A fitted model's guesses for known or invented materials (not first-principles results)

monoclinic YIn$_{4}$Ga$_{3}$O$_{12}$ [P2$_{1}$] by ML-DFT-HSE06 → estimated band gap 3.5 eV
non-crystalline Ge$_{0.42}$Se$_{0.41}$As$_{0.1}$Sn$_{0.07}$ by ML-r2SCAN with HSE06's shift (remark: a learned potential made the glass; this method failed a lab check) → estimated Tauc gap 0.7 eV
AlN(000-1)–ScNiGa$_{2}$ interface by ML-DFT-r2SCAN → interface energy 1.6 J/m²
CuPd(110) on Li2SiO3(100) (lithium metasilicate structure) by ML-r2SCAN+rVV10 with HSE06 band edges → electron barrier 3.7 eV
Fm-3m La(100) contact to Pnma Ca$_{2}$SiO$_{4}$(010) by ML-r2SCAN+rVV10 with HSE06 band edges (remark: this method failed a lab check) → electron barrier 0.9 eV
trigonal Lu$_{2}$MgHfSe$_{6}$ [P-31m] by ML-DFT-HSE06 → estimated band gap 1.9 eV
non-crystalline Ti$_{0.67}$Ta$_{0.28}$Ge$_{0.05}$O$_{2.14}$ by ML-r2SCAN+rVV10 (remark: a learned potential made the glass) → Young's modulus 107 GPa
Zn(0001)/ML MoS$_{2}$ junction by ML-r2SCAN+rVV10 → unrelaxed work of separation 0.5 J/m²